Estimates for ideal, clean interfaces

Compound & Theory & Remark & Work of separation [J/m²] \\
\hline
NbRu(110)/Ba2PbO4(001) junction & surrogate r2SCAN+rVV10 & this method failed a lab check: work of separation & 3.3 \\
Ag2SO4(011)/cubic CuI(110) junction & surrogate r2SCAN+rVV10 & - & 0.65 \\
P42/mnm ZnF2(110) on C2/c Y2GeO5(10-1) & surrogate r2SCAN+rVV10 & - & 1.28 \\
P63/mmc Mo2GaC(10-12) on I-4 BAsO4(100) & surrogate r2SCAN+rVV10 & this method failed a lab check: work of separation & 1.3 \\
InGaN2(110) [wurtzite (10-10)]/AlInN2(110) [wurtzite (10-10)] junction & surrogate r2SCAN+rVV10 & - & 3.83 \\
MgAg(110)/Cu3VSe4(110) junction & surrogate r2SCAN+rVV10 & this method failed a lab check: work of separation & 1.06 \\
Nb(111)/LaRh2(111) junction & surrogate r2SCAN+rVV10 & - & 3.48 \\
Fe3Si(111)/SrZnF4(112) junction & surrogate r2SCAN+rVV10 & this method failed a lab check: work of separation & 1.67 \\
Ag2F(01-11)/Y2C(0001) junction & surrogate r2SCAN+rVV10 & - & 3.88 \\
CoSb3(110)/ZnSnSb2(110) junction & surrogate r2SCAN+rVV10 & - & 1.42 \\
A15 W(100)/ZnGeAs2(100) junction & surrogate r2SCAN+rVV10 & this method failed a lab check: work of separation & 3.15 \\
Ca2Ge(001)/ferroelectric orthorhombic HfO2(100) junction & surrogate r2SCAN+rVV10 & - & 1.23 \\
Os(0001)/cuprite-type Cu2O(111) interface & surrogate r2SCAN+rVV10 & this method failed a lab check: a work of adhesion's change between two substrates & 2.73 \\
Zr5Si3(10-10)/Ca(100) junction & surrogate r2SCAN+rVV10 & - & 1.8 \\
P63/mmc Tm(0001) on P63/mmc V2GaC(0001) & surrogate r2SCAN+rVV10 & - & 3.68 \\
VRh3(111)/TaTe2(20-1) junction & surrogate r2SCAN+rVV10 & - & 1.8 \\